# Surrogate-model predictions for known or invented materials (not calculations)

- InAs0.4375P0.5625/AlAs0.4375P0.5625 on InP(110): ML-HSE06 + SOC (remark: this method failed a lab check) conduction-band edge of AlAs0.4375P0.5625 above that of InAs0.4375P0.5625 0.30 eV